These calculated values have been blurred a little, so none is exact

compound  symmetry  case  theory  remark  result
wurtzite GaN  -  scandium at the gallium position neighboring a nitrogen monovacancy  approximate HSE  -  binding energy of the complex (EF at the VBM, > 0 is attractive) -0.05 eV
3C-SiC  F-43m, cubic  aluminum at the silicon position neighboring aluminum at the silicon position  approximate HSE  Al_Si(0) may not be converged  binding energy of the complex (neutral defects, > 0 is attractive) -0.21 eV
beta-Si3N4  -  silicon monovacancy neighboring an interstitial oxygen atom  approximate HSE  v_Si–O_i(+2) can rearrange into a lower defect; v_Si–O_i(0) can rearrange into a lower defect; v_Si–O_i can rearrange into a lower defect  transition level ε(+2/0) measured from the VBM 1.21 eV
C  Fd-3m  Al on C's site next to interstitial H  approximate HSE  -  binding energy of the complex ((Al_{C}-H_{i}) (q = 0) from Al_{C} (q = -1) + H_{i} (q = +1), > 0 is attractive) 2.69 eV
2H-AlN  -  germanium at the aluminum position neighboring an aluminum monovacancy  approximate HSE  v_Al can rearrange into a lower defect  binding energy of the complex ((Ge_{Al}-V_{Al}) (q = +2) from Ge_{Al} (q = +1) + V_{Al} (q = +1), > 0 is attractive) -0.83 eV
monoclinic HfO2  P21/c  Sc on Hf's site next to Ta on Hf's site  approximate HSE  -  binding energy of the complex ((Sc_{Hf}-Ta_{Hf}) (q = -1) from Sc_{Hf} (q = -1) + Ta_{Hf} (q = 0), > 0 is attractive) 0.36 eV
diamond cubic Si  Fd-3m  Au on Si's site next to interstitial vanadium (V, which isn't a vacancy)  approximate HSE  -  binding energy of the complex ((Au_{Si}-vanadium_{i}) (q = 0) from Au_{Si} (q = -1) + vanadium_{i} (q = +1), > 0 is attractive) 1.8 eV
corundum Al2O3  -  fluorine hopping between interstitial positions, charge state -1  approximate r²SCAN  -  migration barrier for 3D percolation 2.3 eV
alpha-quartz SiO2  P3221  Mg on Si's site next to Sn on Si's site  approximate HSE  the host may rearrange around Mg_Si–Sn_Si(0); the host may rearrange around Mg_Si(0)  binding energy of the complex ((Mg_{Si}-Sn_{Si}) (q = 0) from Mg_{Si} (q = 0) + Sn_{Si} (q = 0), > 0 is attractive) 1.32 eV
rhombohedral LaAlO3  R-3c, rhombohedral  calcium at the lanthanum position neighboring hafnium at the aluminum position  approximate HSE  -  transition level ε(+1/0) measured from the VBM -0.1 eV
m-ZrO2  -  chlorine at the oxygen position neighboring silicon at the zirconium position  approximate HSE  Cl_O–Si_Zr(+5) can rearrange into a lower defect; Cl_O–Si_Zr(+5) may not be converged; the host may rearrange around Cl_O–Si_Zr(+5); the host may rearrange around Cl_O(+3)  binding energy of the complex ((Cl_{O}-Si_{Zr}) (q = +5) from Cl_{O} (q = +3) + Si_{Zr} (q = +1) + h⁺, > 0 is attractive) 1.17 eV